| crystal | space group | case | theory | remark | result |
|---|---|---|---|---|---|
| In5I6 | C2/m | - | ML-r2SCAN+rVV10 | - | predicted Eg 0.0 eV |
| PrY3Zn2 | P4/mmm | Va(Pr)⁰ defect, Pr-rich chemical potentials | ML-r²SCAN | - | defect formation enthalpy ΔHf 1.7 eV |
| (11-23)-oriented Sc3N surface | R-3c | - | ML-r²SCAN | - | r2SCAN-calculated oxygen adsorption energy ΔE_O -3.9 eV |
| Ca8In2Sn | C2/m | - | ML-r²SCAN | - | predicted Eg 0.0 eV |
| Ti5Co | Cmmm | Ti and Co on each other's sites, charge: 0 | ML-r²SCAN | - | ΔE for site exchange of a nearby atom pair 0.7 eV |
| BaZn2(CO3)2F2 | Cmcm | Va(O) defect, growth conditions giving the lowest defect formation energy | ML-r2SCAN with HSE06 band edges | further charges may be stable | defect formation energy at mid-gap 2.1 eV |
| AuIn2(111)/ML TiS3 | - | - | ML-r2SCAN+rVV10 with HSE06 band edges | this method failed a lab check | n-SBH 0.2 eV |
| Al0.78Te0.22O1.47N0.09 glass | - | - | ML-r²SCAN | a learned potential made the glass | total dielectric constant (electronic + ionic) 11 |